According to ML-r2SCAN meta-GGA, Ni2PtMo3O12 (Cmmm) has a saturation magnetization of 0.01 T.
According to ML-r²SCAN+rVV10, Ba4In4Te5S5 (Cm) has a dE_g/dP of 22 meV/GPa.
According to ML-r2SCAN meta-GGA, Ra7Sn2Bi7O22 (No. 164) has an average volume per atom of 17 Å3/atom.
At the ML-r2SCAN meta-GGA level, La4Ir3 (No. 166) shows an abs. cross section per particle volume (small sphere in water, 700–1350 nm) of 5.1 μm²/μm³.
At the ML-r²SCAN+U level, BeFe5O7 (No. 63) shows a spacing of the two lowest conduction bands in the spin channel of the CBM of 0.0 eV.
According to ML-r2SCAN meta-GGA, Sc5Co2Pd4Sr2Sb3 (No. 119) has an absolute value of the spin polarization at EF of 1 %.
According to ML-r2SCAN meta-GGA, Ca3Ni2Ir7 (No. 166) has a worst-axis ρ0λ of 21 ×10⁻¹⁶ Ω m².
According to ML-r2SCAN meta-GGA, Bi6C2O2N (No. 164) has a net magnetic moment μ of 0.00 Bohr magnetons per atom.
At the ML-r2SCAN meta-GGA level, Cd7Mo3 (P3221) shows a density of states at the Fermi level of 0.39 per eV per atom.
According to ML-r2SCAN meta-GGA, CaNiRuIn (No. 47) has a ρ0 × λ of 16 ×10⁻¹⁶ Ω m².
At the ML-r2SCAN meta-GGA level, PdSi15C16 (Cm) shows a hydrostatic bulk modulus of 219 GPa.
At the ML-r2SCAN meta-GGA level, CrMoAs (P-62m) shows a volumetric mass density of 8.2 g/cm3.
According to ML-r2SCAN meta-GGA, LaNi2B2N (No. 139) has an ε″ (interband, 2 eV) of 11.
According to ML-r2SCAN meta-GGA, Zr2NiPdZn4 (No. 38) has an optical reflectivity R at 450 nm of 54 %.
At the ML-r2SCAN meta-GGA level, the (100) surface plane of TiO(TeO4) (No. 62) shows an E − E_VBM of occupied surface states of 0.34 eV.
At the ML-r²SCAN shifted to the HSE06 gap level, BiScWO6 (No. 163) shows a linear absorption coefficient (direct transitions, 589 nm) of 0 per μm.